# ML estimates

[ML-r2SCAN] ZnGe(SO4)3 (#161), at 300 K: lattice thermal conductivity without isotope scattering = 1.51 W/mK